# Predictions of a model fitted to DFT for known or invented materials

ML-r2SCAN+U run on Li2Mg5MnNi2O10 [Pmc21, No. 26], at 300 K finished: kL (no isotope scattering) = 13 W/(m·K)
ML-PBEsol run on (221)-oriented Ge7Y3 surface [Cmmm, No. 65] finished: surface energy per unit area = 0.9 J/m²